Estimates, from a fitted model

Columns: ML-estimated fundamental gap [electron volts]; ML-estimated θ_D [K]; ML-estimated heat conductivity [W/(m K)]
Ca3Ti2(CO4)3: 3.53 521 2.93
AgSb(PSe3)2: 1.67 171 1.20
Cs3Sb2I6.8Br2.2: 2.07 114 0.269
AlP(SeO4)2: 5.51 406 2.43
Rb4PbCl6: 4.30 147 0.473
Li2MgSiTe4: 2.06 184 2.04
GeTeRu: 0.60 361 8.7
La0.3Y0.7ZnO3: 3.87 447 2.87